Surrogate-model predictions for materials that may not exist (not calculations)

ML-r²SCAN predicts that Th₄ZrBe₈Fe₇ (R3, rhombohedral) has a volume of 15.0 Å³ per atom.
ML-r2SCAN+rVV10 gives P4/mbm Nb3Si2(111) on P-6m2 WC(10-11) a contact potential of -0.10 eV.
ML-HSE predicts that BaZnPF (P4/nmm, tetragonal) has a reflectance below the gap of 0.178.
ML-r²SCAN gives Ta₅Nb₅Rh₂ (C2/m, monoclinic) a reflectance (550 nm) of 64.1 %.